Formula	Symmetry	Case	Functional	Remark	Result
MoO6Tl2(001) slab	I4_1/a	-	ML-r2SCAN+U	-	surface formation energy 0.58 J/m2
HfRu5V4	I-4m2	-	ML-r²SCAN	-	shear modulus 94 GPa
HN4Sc5	I4/m	-	ML-r²SCAN	-	predicted VBM–CBM gap 0.00 eV
non-crystalline Ge23Sb13S56Se8	-	-	ML-r2SCAN+D3	a learned potential made the glass	energy of formation per atom -0.26 eV atom⁻¹
HfTi7	Fm-3m	-	ML-r²SCAN	-	bulk elastic modulus 105 GPa
DyTi7Be14Nb8O48	R3	-	ML-GGA-PBEsol	-	ΔHf -2.85 eV atom⁻¹
P63/mmc Ti2AlC(0001) on I4/mmm SnF4(001)	-	-	ML-r2SCAN+rVV10 with HSE06 band edges	this method failed a lab check	n-type Schottky barrier 0.03 eV
In0.6875Al0.3125As0.6875P0.3125/Zn0.125Cd0.875S heterostructure, (001) orientation, at the in-plane lattice constant of GaAs	-	-	ML-HSE06+SOC	this method failed a lab check	VBO (In0.6875Al0.3125As0.6875P0.3125 − Zn0.125Cd0.875S) 1.29 eV
Hf2AlGe	Amm2	neutral Ge vacancy, Ge-rich	ML-r²SCAN	-	defect formation enthalpy ΔHf 3.22 eV
B3MgSc2(11-20) slab	P-3m1	-	ML-r²SCAN	-	surface formation energy 1.75 J/m2
Ge2NiSm(041) slab	Cmcm	-	ML-r2SCAN+D4	-	surface formation energy 1.27 J/m2
non-crystalline Zr46Si13Se41	-	-	ML-r2SCAN+rVV10	a learned potential made the glass	mass per unit volume 5.59 g/cm³